# Approximate values from a learned model for real and hypothetical materials (not first-principles results)

K$_2$FeV$_2$O$_7$ in P$\bar{4}$2$_1$m, No. 113 was studied in ML-r2SCAN+rVV10, where its bulk modulus equals 42.0 GPa.

The (111) surface of LaZn3 in Pm-3m was studied in ML-RPBE, where its adsorption energy of H by RPBE equals -0.12 eV.

Within ML-r2SCAN+rVV10, non-crystalline tantalum aluminum hafnium oxide (Al/(Ta+Al+Hf) = 0.3, Hf/(Ta+Al+Hf) = 0.07) (remark: a learned potential made the glass) is found to have a formation energy of -3.11 eV/atom.

Mn2SnS4 in Cmmm was studied in ML-r2SCAN+rVV10, quasi-harmonic to first order, where its mean linear thermal expansion at 300 K by r2SCAN equals 14.5 10⁻⁶/K.

Within ML-RPBE, a (10$\bar{1}$0)-oriented MnFe$_5$Ge$_3$ surface in P6$_3$/mcm, No. 193 is found to have an adsorption energy of Cl by RPBE of -0.93 eV.

Within ML-r2SCAN with hybrid band edges, the GaN/amorphous Hf$_{0.6}$Er$_{0.4}$O$_{1.8}$ interface (remark: a learned potential made the glass; this method failed a lab check; 4f levels left out) is found to have an electron barrier of 1.76 eV.

The Y$_\text{i}$ defect in BaSrY$_2$S$_5$ in P4/mmm, No. 123 was studied in ML-r2SCAN with HSE06 band edges (remark: further charges may be stable), where its transition level above valence band (+1/0) equals 2.05 eV.

Within ML-r2SCAN on a learned potential's paths, Ni migration by the vacancy mechanism in Ni3Si in Pm-3m (path: the easiest) is found to have a migration barrier of 1.14 eV.

Within ML-r2SCAN, Bi$_4$SnSe$_8$ in F$\bar{4}$3m, No. 216 is found to have a static permittivity of 25.7.

amorphous Al72Ti28 oxide was studied in ML-r2SCAN+rVV10 (remark: a learned potential made the glass), where its Young's modulus equals 152 GPa.

a (100)-oriented K$_2$ScP$_2$S$_7$ surface in P$\bar{1}$, No. 2 was studied in ML-r2SCAN+rVV10, where its surface energy equals 0.24 J/m².

The Al$_\text{i}$ defect in InAl$_3$As$_4$ in P$\bar{4}$3m, No. 215 was studied in ML-HSE06 (remark: further charges may be stable), where its transition level above valence band (+1/0) equals 2.07 eV.

Within ML-r2SCAN, TiP on top of GaSb (110) is found to have an interface energy of 1.31 J/m².

Within ML-r2SCAN, amorphous SiO2/HfO2 with an oxide layer of 75% Pa and 25% Ti (remark: a learned potential made the glass; this method failed a lab check; the HfO2 is largely crystalline) is found to have a threshold shift of -0.179 V.

Within ML-r2SCAN+rVV10, the Ti$_2$CCl$_2$/single-layer MoS$_2$ junction is found to have a unrelaxed work of separation of 0.30 J/m².

Ti6MnCoO14 in P-6m2 was studied in ML-DD-RSH-CAM with spin-orbit coupling, where its predicted band gap equals 2.89 eV.

Interstitial C diffusion in HfZrC$_2$ in R$\bar{3}$m, No. 166 (path: the easiest) was studied in ML-r2SCAN on a learned potential's paths, where its migration barrier equals 0.83 eV.

The Ba$_\text{K}$ defect in KNa$_2$BO$_3$ in Pmmn, No. 59 was studied in ML-r2SCAN with HSE06 band edges (remark: further charges may be stable), where its transition level above valence band (+1/0) equals 4.51 eV.

Within ML-r2SCAN, HfRuCo$_2$In$_2$ in P3m1, No. 156 is found to have a shear modulus of 67 GPa.

SiNi$_2$Sn$_6$Hg$_6$ in Cmmm, No. 65 was studied in ML-r2SCAN, where its bulk modulus equals 57 GPa.

a (0001)-oriented HfVP$_4$ surface in P6/mmm, No. 191 was studied in ML-r2SCAN, where its work function equals 5.26 eV.

a crystalline Zr$_3$MoC$_4$ gate electrode on amorphous ZrO$_2$, with 4.5 O/nm² at the interface was studied in ML-r2SCAN (remark: a learned potential made the glass; this method failed a lab check), where its effective work function equals 3.64 eV.

Within ML-r2SCAN, a (110)-oriented HfGe$_3$W$_3$O$_{17}$ surface in P2/c, No. 13 (from the bulk band edges) is found to have an ionization potential of 8.85 eV.

MgSc$_4$N$_4$ in I4/mmm, No. 139 was studied in ML-r2SCAN, where its energy of formation equals -1.80 eV per atom.